Properties predicted by machine learning for real and hypothetical materials (not calculations)

ML-HSE06 + spin-orbit coupling run on InAs/Cd0.3125Mg0.6875Se on InAs0.75P0.25(001) (remark: this method failed a lab check) finished: valence band offset (InAs relative to Cd0.3125Mg0.6875Se) = 1.37 eV
ML-HSE06 + spin-orbit coupling run on Al0.75Ga0.25As0.8125P0.1875/In0.25Al0.5Ga0.25As0.0625P0.9375 heterostructure on GaAs(001) (remark: this method failed a lab check) finished: valence band offset (Al0.75Ga0.25As0.8125P0.1875 relative to In0.25Al0.5Ga0.25As0.0625P0.9375) = 0.18 eV